# Learned estimates of DFT results for known or invented materials (not calculations)

At the ML-r2SCAN level, a (101) slab of Ta₂Ni₂InSb in I-42d, #122 (from the bulk band edges) shows an ionization potential of 4.58 eV.

At the ML-r2SCAN+rVV10 level, a (100) slab of NaIn₂AsS₂ in I-4m2, #119 (from the bulk band edges) shows an ionization potential of 5.26 eV.

According to ML-r2SCAN, the (001) surface of C14H14O2 in P-1 (from the bulk band edges) has an ionization potential of 5.17 eV.

At the ML-HSE06 level, a (110) slab of calcium tungsten oxide in C2/c, #15 (from the bulk band edges) shows an ionization potential of 6.73 eV.

At the ML-HSE06 level, a (100) slab of Zn₂AuO₃ in C2/m, #12 (from the bulk band edges) shows an ionization potential of 5.78 eV.

According to ML-r2SCAN, a (010) slab of BiZn₂O₂(PO₄) in Cmcm, #63 (from the bulk band edges) has an ionization potential of 7.08 eV.

According to ML-HSE06, the (10-1) surface of Cs2Hf2O5 in C2/m (from the bulk band edges) has an ionization potential of 5.33 eV.

At the ML-HSE06 level, a (01-15) slab of AlSbPO₆ in R3, #146 (from the bulk band edges) shows an ionization potential of 7.37 eV.

According to ML-r2SCAN, a (010) slab of β-bismuth niobate (from the bulk band edges) has an ionization potential of 5.63 eV.

According to ML-r2SCAN, a (10-12) slab of LiBAs in P-3m1, #164 (from the bulk band edges) has an ionization potential of 3.90 eV.

According to ML-HSE06, the (100) surface of BeS in P42/mnm (from the bulk band edges) has an ionization potential of 7.14 eV.

At the ML-r2SCAN level, the (11-20) surface of ZnHfO3 in R3c (from the bulk band edges) shows an ionization potential of 7.41 eV.

According to ML-r2SCAN, the (210) surface of Y5Ru2O12 in Pmn21 (from the bulk band edges) has an ionization potential of 5.16 eV.

According to ML-r2SCAN, a (110) slab of Be₅SeS₄ in I-4m2, #119 (from the bulk band edges) has an ionization potential of 6.34 eV.

At the ML-HSE06 level, a (100) slab of NbOsSb in F-43m, #216 (from the bulk band edges) shows an ionization potential of 4.40 eV.

At the ML-HSE06 level, a (001) slab of Cs₂CuF₄ in Pnma, #62 (from the bulk band edges) shows an ionization potential of 6.24 eV.